These calculated values have been blurred a little, so none is exact.

The approximate r2SCAN (VASP, relaxed, spin orbit: False) number for the segregation energy with respect to a bulk site of Sb for Si in plane 5 (site 1, with 4 Si as neighbours) at a contact of amorphous Ti0.50Si0.50 on Si, sample 14 is 0.06 eV.
With approximate r2SCAN (VASP, relaxed), the segregation energy with respect to a bulk site for substitutional P on Si site 1 (1 Ge and 3 Si neighbors) in layer 5 of the a-Ti0.62(Si,Ge)0.38/Si0.5Ge0.5 interface (sample 3) is about -0.64 eV.
For silicon contacted by amorphous Ti0.50Si0.50 (sample 15) with In in place of Si at site 1 of plane 2 (4 neighboring Si atoms), the segregation energy with respect to a bulk site expected from approximate r2SCAN (VASP, relaxed, spin orbit: False) is about -0.46 eV.
Method: approximate r2SCAN (VASP, relaxed); property: segregation energy with respect to a bulk site; structure: silicon contacted by amorphous Zr0.50Si0.50 (sample 1) with Sn in place of Si at site 3 of plane 2 (4 neighboring Si atoms); value: -0.01 eV.
If you need the segregation energy with respect to a bulk site for substitutional B on Ge site 3 (4 Ti and 3 Si neighbors) in the amorphous Ti0.50(Si,Ge)0.50 contact film on Si0.5Ge0.5 (wide sample 3), approximate r2SCAN (Ansatz, unrelaxed, k points: 3) gives about -0.80 eV.
Note that the approximate HSE06 with spin–orbit coupling segregation energy with respect to a bulk site for Si-site In at the junction of amorphous Co0.50Si0.50 with Si (sample no. 1, layer 1, site no. 2, local environment: 3 Co, 4 Si) is about -1.1 eV.
Approximate r2SCAN (VASP, unrelaxed, k points: 2) predicts the segregation energy with respect to a bulk site for B in a void on the film side of the a-Ti0.50(Si,Ge)0.50/Si0.5Ge0.5 interface (sample 16, site 2, coordinated by 3 Ti, 2 Ge and 4 Si) to be 0.02 eV.
Q: What is the approximate r2SCAN (VASP, relaxed) segregation energy with respect to a bulk site for silicon contacted by amorphous Ti0.33Si0.67 (sample 3) with B in place of Si at site 2 of plane 3 (4 neighboring Si atoms)? A: 0.0 eV.
This section concerns Si-site Se at the junction of amorphous Ti0.33Si0.67 with Si (sample no. 2, layer 1, site no. 3, local environment: 2 Ti, 4 Si), whose segregation energy with respect to a bulk site in approximate r2SCAN (VASP, relaxed) is about -1.42 eV.
The segregation energy with respect to a bulk site that approximate r2SCAN (VASP, relaxed) assigns to Si-site Sb at the junction of amorphous Ni0.50Si0.50 with Si (sample no. 4, layer 1, site no. 1, local environment: 1 Ni, 3 Si) is about -1.2 eV.
For silicon contacted by amorphous Ti0.50Si0.50 (sample 14) with Sb in place of Si at site 4 of plane 5 (4 neighboring Si atoms), we find the approximate r2SCAN (VASP, relaxed) segregation energy with respect to a bulk site to be about -0.27 eV.
For the segregation energy with respect to a bulk site of substitutional P on Si site 1 (1 Ge and 3 Si neighbours) in plane 3 of the a-Ti0.50(Si,Ge)0.50/Si0.5Ge0.5 contact (wide sample 10), approximate r2SCAN (Ansatz, on VASP's structure) yields -0.7 eV.
According to approximate HSE06 with spin–orbit coupling, the segregation energy with respect to a bulk site for B for Si in plane 1 (site 1, with 1 Ti, 1 Ge and 3 Si as neighbours) at a contact of amorphous Ti0.50(Si,Ge)0.50 on Si0.5Ge0.5, wide sample 9 equals -0.5 eV.
Our approximate HSE06 (VASP, unrelaxed) estimate of the segregation energy with respect to a bulk site for the As_Si point defect in layer 2 of Si0.5Ge0.5/a-Ti0.33(Si,Ge)0.67 interface sample 4 (site 3, coordination environment: 1 Ti, 3 Ge, 1 Si) is -0.30 eV.
This section concerns sample 1 of the contact of amorphous Ti0.50(Si,Ge)0.50 on Si0.5Ge0.5 with Ge replaced by Al at plane 4, site 3 (2 Ge and 2 Si neighbours), whose segregation energy with respect to a bulk site in approximate HSE06 with spin–orbit coupling is about -0.48 eV.
For silicon contacted by amorphous Zr0.50Si0.50 (sample 2) with As in place of Si at site 1 of plane 4 (4 neighboring Si atoms), we find the approximate r2SCAN (VASP, relaxed) segregation energy with respect to a bulk site to be -0.5 eV.
